{"formula": "Pb(001) on CeO2(110) (fluorite structure)", "xc": "ML-r²SCAN+rVV10 with HSE06 band edges", "ΦBn [eV]": 0.9}
{"formula": "Li2Al2SiGe", "sg": "C2/m", "case": "(001) surface", "xc": "ML-r2SCAN meta-GGA", "surface energy σ [J/m²]": 0.6}
{"formula": "glassy IGTO (Sn:In:Ga = 53:24:23)", "xc": "ML-r²SCAN+rVV10", "remark": "a learned potential made the glass", "material density [g/cm3]": 6.4}
{"formula": "glassy S-Ge (9 at.% Ge, balance S)", "xc": "ML-r²SCAN+rVV10", "remark": "a learned potential made the glass", "material density [g/cm3]": 2.2}
{"formula": "Zr4AlC2", "sg": "Cmcm", "xc": "ML-HSE06 hybrid DFT", "estimated band gap [eV]": 0.0}
{"formula": "GaAs(110) covered by Ni5Ga3", "xc": "ML-r²SCAN with HSE06 band edges", "remark": "this method failed a lab check", "ΦBn [eV]": 0.6}
{"formula": "Mg6Sb3P(111) surface", "sg": "Ia-3", "xc": "ML-r²SCAN+rVV10", "ionization potential (IP) [eV]": 4.5}
{"formula": "NbSbSe", "sg": "P63/mcm", "xc": "ML-r²SCAN+rVV10", "enthalpy of formation [eV per atom]": -0.5}
{"formula": "BiYTe3", "sg": "P2/m", "xc": "ML-r²SCAN+rVV10", "shear modulus μ [GPa]": 17}
{"formula": "Zr5TiNi6", "sg": "Immm", "xc": "ML-r2SCAN meta-GGA", "Drude plasma frequency [eV]": 3.4}
{"formula": "Ni7CdMoO4(SO4)7", "sg": "Cm", "xc": "ML-r²SCAN0", "estimated band gap [eV]": 5.7}
{"formula": "MgCd3S4", "sg": "P-43m", "case": "cadmium on the sulfur site", "xc": "ML-HSE06 hybrid DFT", "remark": "further charges may be stable", "(0/-) defect level above the top of the valence band [eV]": 2.9}
{"formula": "amorphous Al47Zr42Y6La5 oxynitride with 46% N", "xc": "ML-r²SCAN+rVV10", "remark": "a learned potential made the glass", "ΔEf [eV per atom]": -2.5}
{"formula": "V2Cu3Ga3(100) surface", "sg": "C2/m", "xc": "ML-r2SCAN meta-GGA", "surface energy σ [J/m²]": 1.5}
{"formula": "junction between Al0.3125Ga0.6875As0.875P0.125 and In0.375Ga0.625P0.9375Sb0.0625, coherently strained to (001)-oriented GaAs", "xc": "ML-HSE06 + spin-orbit coupling", "remark": "this method failed a lab check", "valence band discontinuity ΔEv (positive if higher in Al0.3125Ga0.6875As0.875P0.125) [eV]": 0.0}
{"formula": "La2Ti3O9(10-2) surface", "sg": "P21", "case": "from the bulk band edges", "xc": "ML-r2SCAN meta-GGA", "ionization potential (IP) [eV]": 6.5}